Surrogate-model predictions

Within ML-predicted HSE06, the Co_i-Cu_i pair in polar orthorhombic HfO2 is found to have a binding energy (positive if they attract) (Fermi level at the host's own trapped hole's level) of -1.11 eV.